Estimated by a model fitted to DFT

According to ML-estimated HSE06, As on O's site next to Si on Sn's site in rutile SnO2 (space group P42/mnm) (remark: shallow levels aren't counted) has a ε(0/-1) above the valence band maximum of 2.53 eV.